Properties predicted by machine learning for possibly hypothetical materials.

## WSi2(001)/cubic C(111) contact, lattice match 2
ML-r2SCAN+rVV10 with HSE06 band edges results
remark: this method failed a lab check
Schottky barrier Φn: 4.27 eV

## tetragonal Sr6Pb2NF (space group #123)
ML-r2SCAN+rVV10 results
G-modulus: 34.3 GPa

## melt-quenched amorphous GeSbSe (atomic ratio Ge:Sb:Se = 31:20:49)
ML-r²SCAN results
remark: a learned potential made the glass
ε(0): 22.2

## Zr3Ga2 on ZnO(10-10)
ML-r²SCAN results
interface energy: -2.44 J/m2

## PtMnI6 (space group P-31c), at 300 K
ML-r2SCAN+U results
κ_lat without phonon-isotope scattering: 0.88 W/(m·K)

## orthorhombic YSbS3 (space group #58), S monovacancy
ML-DD-RSH-CAM results
remark: further charges may be stable
transition level ε(−1/0) measured from the VBM: 1.75 eV

## tetragonal ordered Nb0.75Ta0.25 (space group #123), (216) face
ML-r²SCAN results
vacuum work function: 3.90 eV

## monolayer Bi2Se3 on Ti(0001)
ML-r2SCAN+rVV10 results
work of separation without relaxation: 5.69 J/m2

## Ti (space group P63/mmc), dilute Sr solute
ML-r²SCAN results
solution energy E_sol (elemental solute reference): 3.34 eV

## AuGe2Sn (space group Fm-3m), (110) surface
ML-RPBE results
adsorption energy of CO calculated with the RPBE functional: -0.06 eV

## FePS3 in bilayer form
ML-r2SCAN+rVV10 results
remark: this method failed a lab check
separation energy per unit area: 0.269 J/m2

## BaMgSeO5 (space group P1)
ML-r2SCANh results
static k value: 8.9